Surrogate-model predictions for possibly hypothetical materials

Bi4SnS7 (Cm) / ML-r2SCAN+rVV10 / mean linear thermal expansion at 300 K: 14.5 ppm/K
amorphous Si56Ca32Ba12 oxynitride with 20% N / ML-r2SCAN+rVV10 (remark: a learned potential made the glass) / Young's modulus: 80 GPa
bilayer TiGeBr / ML-r2SCAN+rVV10 (remark: this method failed a lab check) / work of separation: 0.304 J/m²
Mn2PdCuN (P4/mmm), (001) surface / an ML model of the study of adsorption in HSE06 (starting from r2SCAN's structures) / adsorption energy of H by HSE06: -0.30 eV
InBS3 (Cm), at 300 kelvin / ML-r2SCAN+rVV10 / isotopically pure lattice thermal conductivity: 3.3 W/(m K)
CuAu(101) coating on osmium diboride (210) (ruthenium diboride type) / ML-r2SCAN+rVV10 (remark: this method failed a lab check) / work of separation: 2.65 J/m²
amorphous Si25.8La10O59N5.1 / an ML model of a learned potential / density: 3.56 g/cm³
Fe2GaGe (Fm-3m), single Fe ↔ Ga site swap, charge: 0 / ML-r2SCAN / energy to exchange two nearby atoms: 0.73 eV
NbTa on amorphous ZrO2 / ML-r2SCAN (remark: a learned potential made the glass) / unrelaxed work of separation: 3.55 J/m²
Al(TeO3)F (P2_1/c) / ML-r2SCAN / bulk modulus: 83 GPa
amorphous aluminum boron zirconium oxide (Al0.61B0.26Zr0.13O1.565) / ML-r2SCAN+rVV10 (remark: a learned potential made the glass) / formation energy: -3.10 eV/atom
ScPt3(110) (Pm-3m)/SrAu2O4(110) (I4_1/a) interface / ML-r2SCAN+rVV10 (remark: this method failed a lab check) / work of separation: 3.61 J/m²
InHf3N5 (P-1), N vacancy / ML-r2SCAN with HSE06 band edges (remark: further charges may be stable) / transition level above valence band (+1/0): 2.24 eV
amorphous aluminum hafnium strontium oxide (Al0.51Hf0.33Sr0.16O1.585) / ML-r2SCAN (remark: a learned potential made the glass) / static dielectric constant: 12.4
ScB12 on InGaAs2(001) / ML-r2SCAN with HSE06 band edges (remark: this method failed a lab check) / electron barrier: -0.21 eV
Cr2Ir3C (P-3m1) / ML-r2SCAN / estimated band gap: 0.00 eV